Surrogate-model predictions

ML-HSE06 run on 4H-SiC, Na at an interstitial site as a nearest neighbour of Mg at a site normally held by Si (remark: shallow levels aren't counted) finished: transition level above valence band (+1/0) = 0.28 eV
estimated HSE06 run on monoclinic HfO2 (P21/c), vacancy of Hf next to interstitial Cu (remark: shallow levels aren't counted) finished: +1/-1 level relative to the VBM = 1.42 eV